formula	symmetry	case	theory	remark	result
Rh3Ru2Sn13Sr3Zr	P2/m, monoclinic	(210)-oriented surface	ML-RPBE	-	WF 3.81 eV
La12Ni8O39Se4Zn	P-1, triclinic	-	ML-r2SCAN+U	-	bulk modulus K 151 GPa
ZrOSe	P213	interstitial H	an ML model of the study of a defect (r2SCAN, against HSE06's band edges)	further charges may be stable	defect formation energy at mid-gap under the most favorable growth conditions 1.69 eV
a-Sn0.58In0.25Ge0.13Si0.04O1.88	-	-	ML-r2SCAN with HSE06's shift	a learned potential made the glass; this method failed a lab check	predicted Tauc gap 2.39 eV